Estimates, from a fitted model

Columns: ML-estimated formation enthalpy [eV/atom]; ML-estimated hardness [GPa]; ML-estimated bulk modulus K [GPa]; ML-estimated α_L [10⁻⁶/K]
Cs₃La₂I₉ | -1.77 0.57 12.0 32
Pr₅Sn₃ | -0.79 2.57 53 13
EuSi₄ | -0.35 5.9 78 11
Cs₃Au₂Br₉ | -1.04 0.69 11.8 42
monoclinic P₂S₅ (#15) | -0.24 0.94 10.8 20
Fe₃B₃Pt₂O₁₃ | -1.72 11.7 184 6.3
LuBr₃ | -2.12 0.72 17.7 22
KNbRuOF₈ | -2.70 3.21 28.2 19
NaMn2Cu3 | 0.04 2.84 62 24
TmP | -1.74 6.8 99 10
Cu2Ge | -0.03 4.33 122 19
Na₃YB₂S₆ | -1.29 2.10 32.1 19
EuFeSe₃ | -1.15 2.14 51 14
Al2Au0.16Pd0.84 (Fm-3m) | -0.61 6.9 123 11
V₂Cd₃O₈ | -1.99 4.66 100 11
LaGe2 | -0.71 2.89 71 15
K₂Mn₂O₉ | -1.33 1.35 18.7 40
Na2Ni2GeF8 | -2.50 2.98 59 20
HfH | -0.45 5.7 125 9
Eu₃CuSe₄ | -1.84 2.07 57 14
PrPSe | -1.64 4.01 77 11
TiH₈Cl₆N₂ | -0.93 0.96 12.9 28
CsHoF4 | -3.96 1.71 43.1 19
Rb₂C₃S₂N₃F₁₃ | -1.43 0.90 9.0 38
Ho₂Ru₂S₇ | -1.32 6.4 111 10
monoclinic EuSnCl₇ (#4) | -1.68 1.13 14.9 24
MoS3 | -0.64 2.60 35.5 14
SrCa₃Mn₃CdSi₄ | -0.45 4.94 63 15
CoH₁₀SO₉ | -1.16 1.52 30.7 23
KInF₄ | -2.90 1.14 40.5 20
Al₃I₇ | -0.74 0.74 9.4 29
PrTi2O6 | -3.39 8.2 155 8